{"compound": "MgAg6Zn", "space_group": "P4/mmm", "method": "ML-r2SCAN", "transverse speed of sound [km/s]": 1.7}
{"compound": "orthorhombic Ca8Mg2Al5In2Pt3", "space_group": "Amm2", "method": "ML-r2SCAN", "transverse speed of sound [km/s]": 2.5}
{"compound": "ScMnGa", "space_group": "P63/mmc", "method": "ML-r2SCAN", "transverse speed of sound [km/s]": 3.3}
{"compound": "Sc4Ti4VFeRh6", "space_group": "P-1", "method": "ML-r2SCAN", "transverse speed of sound [km/s]": 3.0}
{"compound": "Hf2As2TeS", "space_group": "Imm2", "method": "ML-r2SCAN", "transverse speed of sound [km/s]": 2.7}
{"compound": "triclinic La4Nd4Cu3Te16", "space_group": "P1", "method": "ML-r2SCAN", "transverse speed of sound [km/s]": 1.9}
{"compound": "YSiAlO5", "space_group": "C2/c", "method": "ML-r2SCAN", "transverse speed of sound [km/s]": 4.5}
{"compound": "Cr3Ru", "space_group": "P4/mmm", "method": "ML-r2SCAN", "transverse speed of sound [km/s]": 3.6}